{"compound": "tin(IV) oxide (10-16)", "space_group": "P-3m1", "method": "ML-r2SCAN+rVV10", "ionization potential (IP) [eV]": 7.81}
{"compound": "Na2HfTa2TeO11 (011)", "space_group": "P-1", "method": "ML-r2SCAN+rVV10", "ionization potential (IP) [eV]": 6.16}
{"compound": "CdV4O10 (100)", "space_group": "P-1", "method": "ML-r2SCAN meta-GGA", "ionization potential (IP) [eV]": 5.92}
{"compound": "Ga24TiSi7C8N24 (001)", "space_group": "Cm", "method": "ML-r2SCAN meta-GGA", "ionization potential (IP) [eV]": 5.49}
{"compound": "Fr6OCl4 (11-23)", "space_group": "R-3c", "method": "ML-r2SCAN+rVV10", "ionization potential (IP) [eV]": 2.86}
{"compound": "InLu2CuSe4 (010)", "space_group": "Cmcm", "method": "ML-r2SCAN+rVV10", "ionization potential (IP) [eV]": 4.49}
{"compound": "RbHf4Nb2N9", "space_group": "Cmcm", "system": "(112) surface", "method": "ML-r2SCAN meta-GGA", "ionization potential (IP) [eV]": 4.40}
{"compound": "Mn2GeO6 (201)", "space_group": "Cmmm", "method": "ML-r2SCAN meta-GGA", "ionization potential (IP) [eV]": 7.29}
{"compound": "zinc monoselenide (110)", "space_group": "Pa-3", "method": "ML-r2SCAN+rVV10", "ionization potential (IP) [eV]": 5.87}
{"compound": "DyZnAsO (101)", "space_group": "Pnma", "method": "ML-r2SCAN meta-GGA", "remark": "4f levels left out", "ionization potential (IP) [eV]": 3.95}
{"compound": "GaHfF5", "space_group": "C2/c", "system": "(010) surface", "method": "ML-r2SCAN meta-GGA", "ionization potential (IP) [eV]": 6.67}
{"compound": "Na3BiS3 (0001)", "space_group": "R-3", "method": "ML-r2SCAN meta-GGA", "ionization potential (IP) [eV]": 4.12}